Surrogate-model predictions

At the ML-estimated HSE06 level, Al on Si's site next to Be on Si's site in 3C-SiC in F-43m (remark: shallow levels aren't counted) shows a ε(-2/-3) above the valence band maximum of 1.86 eV.